Predictions of a model fitted to DFT for real and hypothetical materials:

According to ML-r²SCAN, neutral Vac_O in In2O8PV (space group Pmma, no. 51) (O-rich chemical potentials) has a defect formation energy of 4.0 eV.

According to ML-r²SCAN, a neutral Sr vacancy in BaSrSn (space group Pnma) (Sr-rich) has a defect formation energy of 2.3 eV.

According to ML-r2SCAN+rVV10, neutral V_S in Rb2S3SeZnZr (space group P-1, no. 2) (S-rich chemical potentials) has a defect formation energy of 3.7 eV.

According to ML-r²SCAN, neutral V_F in AlF3 (space group R-3c, no. 167) (F-rich chemical potentials) has a defect formation energy of 7.5 eV.

According to ML-r²SCAN, neutral V_Y in As2GaNiY2 (space group P-4m2, no. 115) (Y-rich chemical potentials) has a defect formation energy of 4.0 eV.

According to ML-r²SCAN, a neutral Pd vacancy in Cu2PdGa (space group F-43m) (Pd-rich) has a defect formation energy of 1.2 eV.

At the ML-r²SCAN level, neutral V_Ni in GeNiTc2 (space group P-62m, no. 189) (Ni-rich chemical potentials) shows a defect formation energy of 1.0 eV.

According to ML-r²SCAN, neutral V_B in B12Yb (space group Fm-3m, no. 225) (B-rich chemical potentials) has a defect formation energy of 3.5 eV.

According to ML-r²SCAN, a neutral P vacancy in AlP3O9 (space group P21/c) (P-rich) has a defect formation energy of 11.5 eV.

At the ML-r²SCAN level, neutral V_N in CrN3Th2 (space group Immm, no. 71) (N-rich chemical potentials) shows a defect formation energy of 3.1 eV.

At the ML-r²SCAN level, neutral V_Fe in Fe2Ge3Hf3 (space group Cmcm, no. 63) (Fe-rich chemical potentials) shows a defect formation energy of 0.7 eV.

At the ML-r²SCAN level, neutral V_O in AsO4Rh (space group C2/c, no. 15) (O-rich chemical potentials) shows a defect formation energy of 2.2 eV.